Estimates, from a fitted model

Columns: ML-estimated enthalpy of formation [eV/atom]; ML-estimated θ_D [K]; ML-estimated bulk modulus [GPa]
GePt2: -0.39 240 198
Mg3N0.12O5.88Sm2: -3.4 540 141
Sn2Cu: -0.05 230 72
Ag2S0.95Se0.05O3: -0.9 190 43.2
orthorhombic AlBTi (Cmcm): -0.72 820 158
Rh3C: -0.01 380 266
Fe3Ta2O8: -2.3 410 161
orthorhombic MgKO2 (Pmmn): -2.1 480 67
RbRu3I10Br2: -0.45 110 13.7
Ca1.07Y0.28F1.93: -3.8 430 70
NaSeO3: -1.3 310 32.4
YS3: -1.6 300 54
BaSi3: -0.35 340 44.8
hexagonal InCuNd3Te7 (P6_3): -1.2 190 42.6
MgEu3Se4: -2.1 230 49.8
VCl5: -1.1 170 9.5
LaNaRb2Cl6: -2.4 190 18.5
cubic HfAl0.74Zn2.26 (Pm-3m): -0.37 340 106
SbRu2: -0.07 300 195
K2MnSeS: -1.3 220 26.0
RuSrF6: -2.8 310 49.6
Fe0.68Cu0.32Al2O4: -2.9 730 204
Co4C3: 0.14 540 245
PdAl2I8: -0.65 110 9.2